According to ML-DFT-r2SCAN, Sr6Al7O16F (I-42d) has an average electron effective mass of 0.47 m₀.
According to ML-r2SCAN+U, CuAlO(AsO4) (P21/m) has an average electron effective mass of 17.1 m₀.
At the ML-r2SCAN+rVV10 level, K$_{2}$NaScF$_{6}$ (Fm-3m) shows an average electron effective mass of 9.3 m₀.
At the ML-HSE06 with spin-orbit coupling where it matters, over all directions level, GdTeF (P-1) (carriers: electrons) shows an average electron effective mass of 1.13 m₀.
According to ML-r2SCAN+rVV10, ZrBr$_{2}$Cl$_{2}$ (P2/c) has an average electron effective mass of 4.4 m₀.
At the ML-DFT-r2SCAN level, AlLi$_{2}$PS$_{4}$ (Pmmn) shows an average electron effective mass of 0.64 m₀.
According to ML-DFT-r2SCAN, Zn$_{8}$TeSeO$_{6}$ (Pm) has an average electron effective mass of 0.172 m₀.
At the ML-r2SCAN+U level, Sc$_{4}$Ti$_{2}$CoNiO$_{12}$ (R3) shows an average electron effective mass of 11.1 m₀.
At the ML-r2SCAN+rVV10 level, ScAsSe$_{3}$ (P1) shows an average electron effective mass of 0.52 m₀.
According to ML-DFT-r2SCAN, Tl$_{3}$BiF$_{6}$ (P2$_{1}$/c) has an average electron effective mass of 0.86 m₀.
At the ML-r2SCAN+rVV10 level, RbCsBe$_{2}$Cl$_{6}$ (C2/c) shows an average electron effective mass of 0.44 m₀.
At the ML-r2SCAN+rVV10 level, Ca2MgAs2 (Cmc21) shows an average electron effective mass of 0.41 m₀.
At the ML-DFT-r2SCAN level, KGa(SO$_{3}$)$_{2}$ (Pnma) shows an average electron effective mass of 0.95 m₀.
At the ML-DFT-r2SCAN level, Rb2CoTe2 (P-3m1) shows an average electron effective mass of 9.8 m₀.
At the ML-DFT-r2SCAN level, Ba$_{2}$NbZn$_{3}$F$_{13}$ (P1) shows an average electron effective mass of 18.0 m₀.
At the ML-r2SCAN+rVV10 level, La$_{3}$CdAlS$_{7}$ (Pbcn) shows an average electron effective mass of 1.48 m₀.